Predictions of a model fitted to DFT for known or invented materials:

With ML-r2SCAN, we obtain for Pd₆CuAs (space group #139) a mean linear thermal expansion at 300 K of 13 ppm/K.
With ML-r2SCAN, we obtain for the (211) surface of In3Lu2SiN (space group Fd-3m) a surface energy of 0.8 J/m².
With ML-r2SCAN with HSE06 band edges, we obtain for the ZnO (101̄0)/Zr₃Au interface (remark: this method failed a lab check) an electron barrier of -0.3 eV.
With ML-r2SCAN+rVV10 with HSE06 band edges, we obtain for RuAl(110) on Nb2O5(110) (B-type pentoxide structure) an electron barrier of 0.8 eV.
Calculations on the H-terminated diamond (111)/HfSi₂ interface with ML-r2SCAN yield an interface energy of 0.5 J/m².
With ML-r2SCAN, we obtain for the (010) surface of La2RhPtSi4 (space group Amm2) a work function of 3.9 eV.
Calculations on amorphous Ta28Nb46Se26 with ML-r2SCAN (remark: a learned potential made the glass) yield a static dielectric constant of 19.
Calculations on the (211) face of Cr₅Ge₃ (space group #140) with ML-r2SCAN yield a surface energy of 1.0 J/m².
Calculations on cubic BP (110) grown on orthorhombic ScAlN₂ (110) [wurtzite (10-10)], lattice match 2 with ML-r2SCAN+rVV10 with HSE06 band edges yield a valence offset (film less substrate) of 2.1 eV.
Calculations on fcc Rh (100)/cubic Dy₂O₃ (110) with ML-r2SCAN+rVV10 with HSE06 band edges (remark: this method failed a lab check; 4f levels left out) yield an electron barrier of 2.4 eV.
Calculations on the (011̄5) face of Cu₃Ti₃S₈ (space group #166) with ML-PBEsol yield a work function of 5.6 eV.
Calculations on the (001) face of Y₅PtBi₂ (space group #62) with ML-r2SCAN+rVV10 yield a work function of 3.1 eV.
Calculations on glassy silicon boron phosphorus oxide (Si₀.₇₈B₀.₁₈P₀.₀₄O₁.₉₃) with ML-r2SCAN+rVV10 (remark: a learned potential made the glass) yield a density of 2.2 g/cm³.
With ML-HSE06, we obtain for the (112) face of Sc₂IrO₅ (space group #15) (from the bulk band edges) an ionization potential of 5.9 eV.
Calculations on BaGe₃Se₄ (space group #160) with ML-HSEsol yield a static permittivity of 25.
With ML-HSE06 with spin–orbit coupling, we obtain for the Hg₀.₈₇₅Mg₀.₁₂₅Se₀.₉₃₇₅Te₀.₀₆₂₅/Ga₀.₃₇₅In₀.₆₂₅P heterojunction grown on GaAs(001) (remark: this method failed a lab check) an electron barrier from the first layer into the second of 1.2 eV.
Calculations on Ca₉Fe₂P₈ (space group #12) with ML-r2SCAN yield a mean electron mass of 5 electron masses.
With ML-r2SCAN, we obtain for Y₄Zr₈ZnC₆S₅ (space group #156) an energy of formation of -1.4 eV per atom.
With ML-r2SCAN+D4, we obtain for C₁₀H₁₅N₃O₄ (space group #7) a static permittivity of 4.1.
With ML-DD-RSH-CAM with spin-orbit coupling, we obtain for GdBiO3 (space group Ama2) a predicted band gap of 4.3 eV.
Calculations on the (112) face of SrBe₂(PO₄)₂ (space group #2) with ML-r2SCAN yield an ionization potential of 7.3 eV.
Calculations on the AlSb (001)/IrSn₂ interface with ML-r2SCAN yield an interface energy of 0.6 J/m².
Calculations on Sr₈Bi₄BrCl (space group #187) with ML-r2SCAN+rVV10 yield a mean electron mass of 0.26 electron masses.
Calculations on LuMgN₂ (space group #123) with ML-r2SCAN yield a shear modulus of 102 GPa.